Q: What does ML-r2SCAN, from the Fermi surface give for cubic Rb3SrNb4O12 (space group Im-3m)?
A: The mean plasma frequency is 2.8 eV.

Task: estimate the ML-r2SCAN result for LaPtIn5 (space group P4/mmm).
Answer: plasma frequency 5.2 eV